Surrogate-model predictions

Q: What does ML-HSE06 give for an interstitial Cr atom with S occupying one O site as its nearest neighbour in monoclinic HfO2 (remark: shallow levels aren't counted)?
A: The ε(+1/0) above the valence band maximum is 3.65 eV.